Neural-network predictions for possibly hypothetical materials.

Crystal  Functional  Remark  Formation energy E_f [eV atom⁻¹]
a-S0.89As0.07Se0.04  ML-r2SCAN+D3  a learned potential made the glass  0.0
amorphous Si76La13Ti11 oxynitride with 20% N  ML-DFT (r2SCAN)  a learned potential made the glass  -2.6
amorphous aluminum lanthanum oxynitride (La/(Al+La) = 0.06, N/(N+O) = 0.21)  ML-DFT (r2SCAN)  a learned potential made the glass  -2.7
a-Te0.49As0.31Se0.09Sb0.08V0.03  ML-r2SCAN+D3  a learned potential made the glass  0.0
amorphous silicon aluminum yttrium titanium oxynitride (Al/(Si+Al+Y+Ti) = 0.35, Y/(Si+Al+Y+Ti) = 0.08, Ti/(Si+Al+Y+Ti) = 0.06, N/(N+O) = 0.35)  ML-DFT (r2SCAN)  a learned potential made the glass  -2.4
a-Ge0.49Se0.24Te0.22Si0.05  ML-r2SCAN+D3  a learned potential made the glass  0.0
a-As0.68S0.15Ge0.09Ga0.08  ML-r2SCAN+D3  a learned potential made the glass  -0.1
amorphous silicon titanium yttrium oxynitride (Ti/(Si+Ti+Y) = 0.45, Y/(Si+Ti+Y) = 0.07, N/(N+O) = 0.33)  ML-DFT (r2SCAN)  a learned potential made the glass  -2.3
amorphous Ge25As28S47  ML-r2SCAN+D3  a learned potential made the glass  -0.1
amorphous silicon scandium oxynitride (Sc/(Si+Sc) = 0.11, N/(N+O) = 0.07)  ML-DFT (r2SCAN)  a learned potential made the glass  -2.8
amorphous Al59Si21Ti20 oxide  ML-DFT (r2SCAN)  a learned potential made the glass  -3.1
amorphous Al95Sc5 oxynitride with 20% N  ML-DFT (r2SCAN)  a learned potential made the glass  -2.7
amorphous lanthanum silicon aluminum oxynitride (Si/(La+Si+Al) = 0.41, Al/(La+Si+Al) = 0.16, N/(N+O) = 0.37)  ML-DFT (r2SCAN)  a learned potential made the glass  -2.6
amorphous tellurium titanium oxynitride (Ti/(Te+Ti) = 0.27, N/(N+O) = 0.28)  ML-DFT (r2SCAN)  a learned potential made the glass  -1.4
a-Se0.65Si0.2Ga0.15  ML-r2SCAN+D3  a learned potential made the glass  -0.4
a-Si0.68La0.32O1.84  ML-DFT (r2SCAN)  a learned potential made the glass  -3.2
amorphous Al42Mg34La21As3 oxide  ML-DFT (r2SCAN)  a learned potential made the glass  -3.1
amorphous Ta49Si36Sr8Ti7 oxide  ML-DFT (r2SCAN)  a learned potential made the glass  -3.0
amorphous tantalum silicon oxynitride (Si/(Ta+Si) = 0.49, N/(N+O) = 0.06)  ML-DFT (r2SCAN)  a learned potential made the glass  -2.8
a-Se0.3Ge0.27S0.25Sb0.18  ML-r2SCAN+D3  a learned potential made the glass  -0.2
a-Se0.32Te0.31Sb0.29Si0.08  ML-r2SCAN+D3  a learned potential made the glass  -0.1
amorphous silicon scandium oxynitride (Sc/(Si+Sc) = 0.23, N/(N+O) = 0.09)  ML-DFT (r2SCAN)  a learned potential made the glass  -2.9
amorphous Si96Y4 oxide  ML-DFT (r2SCAN)  a learned potential made the glass  -2.9
amorphous silicon tantalum oxynitride (Ta/(Si+Ta) = 0.07, N/(N+O) = 0.17)  ML-DFT (r2SCAN)  a learned potential made the glass  -2.5